# Surrogate-model predictions for known or invented materials (not calculations)

[ML-r2SCAN+rVV10 shifted to the HSE06 gap] C₁₃H₂₃GaAg₂ (No. 4): direct absorption onset at α = 1 μm⁻¹ = 4.52 eV
[ML-r2SCAN+rVV10 shifted to the HSE06 gap] ScInP₂S₆ (No. 43): direct absorption onset at α = 1 μm⁻¹ = 2.88 eV
[ML-r2SCAN shifted to the HSE06 gap] AlBi₃Te₂O₁₂ (No. 15): direct absorption onset at α = 1 μm⁻¹ = 4.21 eV
[ML-r2SCAN shifted to the HSE06 gap] NbRbSBr₄ (No. 85): direct absorption onset at α = 1 μm⁻¹ = 2.79 eV
[ML-r2SCAN shifted to the HSE06 gap] MoCrK₃Cs₃N₆ (No. 2): direct absorption onset at α = 1 μm⁻¹ = 2.57 eV
[ML-r2SCAN+U shifted to the HSE06 gap] Sr3CoRhO6 (C2/c): direct absorption onset at α = 1 μm⁻¹ = 1.82 eV
[ML-r2SCAN shifted to the HSE06 gap] Ga₂Ba₂SiO₇ (No. 4): direct absorption onset at α = 1 μm⁻¹ = 5.55 eV
[ML-r2SCAN shifted to the HSE06 gap] InS (No. 58): direct absorption onset at α = 1 μm⁻¹ = 2.54 eV
[ML-r2SCAN shifted to the HSE06 gap] Cu₆SbAsS₆ (No. 146): direct absorption onset at α = 1 μm⁻¹ = 1.68 eV
[ML-r2SCAN shifted to the HSE06 gap with spin–orbit coupling] MnZn2Ga2P4 (I-42m): direct absorption onset at α = 1 μm⁻¹ = 2.08 eV
[ML-r2SCAN+rVV10 shifted to the HSE06 gap] Sc₂YNa₃S₆ (No. 12): direct absorption onset at α = 1 μm⁻¹ = 3.68 eV
[ML-r2SCAN shifted to the HSE06 gap] KAu₃CdC₆N₆ (No. 149): direct absorption onset at α = 1 μm⁻¹ = 3.01 eV
[ML-r2SCAN shifted to the HSE06 gap with spin–orbit coupling] Au₉HgRb₇Cs₂ (No. 173): direct absorption onset at α = 1 μm⁻¹ = 1.00 eV
[ML-r2SCAN shifted to the HSE06 gap] KTi₂Sb₃O₁₂ (No. 167): direct absorption onset at α = 1 μm⁻¹ = 4.66 eV
[ML-r2SCAN+rVV10 shifted to the HSE06 gap] C₁₁H₁₀Cu₂I₂N₂Co (No. 2): direct absorption onset at α = 1 μm⁻¹ = 2.98 eV
[ML-r2SCAN shifted to the HSE06 gap] Zn₂RaS₃ (No. 71): direct absorption onset at α = 1 μm⁻¹ = 3.45 eV
[ML-r2SCAN+rVV10 shifted to the HSE06 gap] NpBaRb₂Se₄ (No. 10): direct absorption onset at α = 1 μm⁻¹ = 2.12 eV
[ML-r2SCAN shifted to the HSE06 gap] YGdNa₂Se₄ (No. 166): direct absorption onset at α = 1 μm⁻¹ = 3.24 eV
[ML-r2SCAN shifted to the HSE06 gap] CdSr₂Zn₃O₆ (No. 12): direct absorption onset at α = 1 μm⁻¹ = 3.29 eV
[ML-r2SCAN shifted to the HSE06 gap] LiSi₂N₃ (No. 36): direct absorption onset at α = 1 μm⁻¹ = 7.06 eV
[ML-r2SCAN+rVV10 shifted to the HSE06 gap] Ag₂BaGeSe₄ (No. 31): direct absorption onset at α = 1 μm⁻¹ = 2.00 eV
[ML-r2SCAN shifted to the HSE06 gap] Mg2NiH4 (Imm2): direct absorption onset at α = 1 μm⁻¹ = 2.54 eV
[ML-r2SCAN+rVV10 shifted to the HSE06 gap] Zn2S3 (C2221): direct absorption onset at α = 1 μm⁻¹ = 2.98 eV
[ML-r2SCAN+rVV10 shifted to the HSE06 gap] Pb3CdS4 (C2/c): direct absorption onset at α = 1 μm⁻¹ = 1.68 eV
[ML-r2SCAN+rVV10 shifted to the HSE06 gap] HgGd₂S₄ (No. 122): direct absorption onset at α = 1 μm⁻¹ = 2.57 eV
[ML-r2SCAN+rVV10 shifted to the HSE06 gap] AlMg₂Ge₂P₅ (No. 82): direct absorption onset at α = 1 μm⁻¹ = 2.56 eV
[ML-r2SCAN+rVV10 shifted to the HSE06 gap] AgPrSr₂Te₄ (No. 10): direct absorption onset at α = 1 μm⁻¹ = 2.17 eV
[ML-r2SCAN+rVV10 shifted to the HSE06 gap] HgK₂SiTe₂Se₂ (No. 42): direct absorption onset at α = 1 μm⁻¹ = 2.27 eV
[ML-r2SCAN shifted to the HSE06 gap] Li2PbMg3O6 (C2/m): direct absorption onset at α = 1 μm⁻¹ = 3.99 eV
[ML-r2SCAN+rVV10 shifted to the HSE06 gap] B₁₁H₁₄AuCl₄NOS (No. 2): direct absorption onset at α = 1 μm⁻¹ = 4.19 eV
[ML-r2SCAN shifted to the HSE06 gap] Cs7BaCr7F30 (P1): direct absorption onset at α = 1 μm⁻¹ = 5.82 eV
[ML-r2SCAN+rVV10 shifted to the HSE06 gap] C₂₂H₂₄N₄O₄Mg (No. 2): direct absorption onset at α = 1 μm⁻¹ = 3.78 eV